crystal & symmetry & theory & predicted absorption threshold measured from the band-gap energy [eV] \\
\hline
monoclinic Mg2(SO4)S & P2/c & ML-r2SCAN+rVV10 shifted to the HSE06 gap & 0.304 \\
trigonal Tl4Ta2O7 & P-3m1 & ML-r2SCAN+rVV10 shifted to the HSE06 gap & 0.480 \\